Values estimated by a neural network (not calculations):

| Formula | Symmetry | Method | Remark | Result |
|---|---|---|---|---|
| K$_{2}$Cd(CO$_{3}$)$_{2}$ | Fmm2 | ML-r2SCAN meta-GGA | - | valence-band hole effective mass 3.24 mₑ |
| CsInB$_{2}$N$_{2}$ | P$\bar{6}$m2 | ML-r2SCAN meta-GGA | without LO-TO splitting | top zone-centre optical mode 1437 cm⁻¹ |